Machine-learning estimates:

| Crystal | Space group | Case | Method | Remark | Result |
|---|---|---|---|---|---|
| AgBiS₂O₈ | R-3, No. 148 | - | ML-r2SCANh, of the electrons alone, at long wavelengths | - | birefringence δ 0.044 |
| GaCo₄AgSe₈ | F-43m, No. 216 | - | ML-r2SCAN | - | phonon free energy at 200 K 15.6 meV per atom |
| Mg₂SiO₅H₂ | P31m, No. 157 | at 300 K | ML-r2SCAN | - | median group velocity of heat-carrying phonons 4.42 km s⁻¹ |
| MoZr₂Te₂ | I4/mmm, No. 139 | - | ML-r2SCAN | - | spin polarization P at the Fermi energy 4 % |
| Ni3Sn4 on Si(001), with segregated Al | - | - | ML-r2SCAN with HSE06 band edges | this method failed a lab check | E_F − E_v at the interface 0.52 eV |
| orthorhombic AlInN₂(100) [wurtzite (11-20)]/C15 YRh₂(111) | - | - | ML-r2SCAN+rVV10 | - | shortest interatomic distance across the interface 2.07 angstrom |
| CrH₂C₄PO₄ | Cmce, No. 64 | - | ML-r2SCAN+rVV10 | - | FM stabilisation energy against the most favourable competing order -7 meV per magnetic atom |
| ScAu2Zn2 | P21/m | - | ML-r2SCAN | - | bulk modulus divided by modulus of rigidity 3.49 |